Surrogate-model predictions

We ran surrogate r²SCAN+rVV10 on Pm-3m FeNi3(100) on P6/mmm TiB2(0001) and found that its work of separation (WoS) is 5.9 J m⁻².
When Ca4Bi2O(001) on TiO2(100) (P4_2/mnm) is calculated with surrogate r²SCAN+rVV10, the work of separation (WoS) is 0.97 J m⁻².
We ran surrogate r²SCAN+rVV10 on Fm-3m NbN(100) on P-3m1 BaMg2As2(10-11) (remark: this method failed a lab check: work of separation) and found that its work of separation (WoS) is 0.9 J m⁻².
When Rh(110) on tetragonal BaTiO3(100) is calculated with surrogate r²SCAN+rVV10 (remark: this method failed a lab check: work of separation), the work of separation (WoS) is 2.22 J m⁻².
We ran surrogate r²SCAN+rVV10 on V2Se9(110) on TlBr(110) and found that its work of separation (WoS) is 0.24 J m⁻².
When the Co(0001)–V-terminated V3Si(001) interface is calculated with surrogate r²SCAN+rVV10 (remark: this method has passed no lab check, and failed one on pairs that react), the interfacial cleavage energy is 4.14 J m⁻².
When HoTl(110) on RbI(110) is calculated with surrogate r²SCAN+rVV10 (remark: this method failed a lab check: work of separation), the work of separation (WoS) is 0.53 J m⁻².
When YGe(001) on TaBO4(110) is calculated with surrogate r²SCAN+rVV10 (remark: this method failed a lab check: work of separation), the work of separation (WoS) is 1.35 J m⁻².
We ran surrogate r²SCAN+rVV10 on Ho(10-10) on NaErS2(0001) (remark: this method failed a lab check: work of separation) and found that its work of separation (WoS) is 1.26 J m⁻².
We ran surrogate r²SCAN+rVV10 on TiRu(111) on MoSi2(001) and found that its work of separation (WoS) is 4.9 J m⁻².
When Fm-3m KF(100) on P42/nmc ZrO2(001) is calculated with surrogate r²SCAN+rVV10, the work of separation (WoS) is 0.44 J m⁻².
We ran surrogate r²SCAN+rVV10 on TiRe(111) on B13C2(0001) and found that its work of separation (WoS) is 5.89 J m⁻².
When Fm-3m Pd(110) on Pm-3m YbPd(111) is calculated with surrogate r²SCAN+rVV10, the work of separation (WoS) is 3.29 J m⁻².
When TaN(10-11) (P-62m) on BaSb2O6(10-12) is calculated with surrogate r²SCAN+rVV10 (remark: this method failed a lab check: work of separation), the work of separation (WoS) is 2.84 J m⁻².
We ran surrogate r²SCAN+rVV10 on Aem2 Ta3S2(010) on Pnma PtGe(011) and found that its work of separation (WoS) is 0.63 J m⁻².
We ran surrogate r²SCAN+rVV10 on the Mg(0001)–Mo2N(100) interface (remark: this method has passed no lab check, and failed one on pairs that react) and found that its interfacial cleavage energy is 2.33 J m⁻².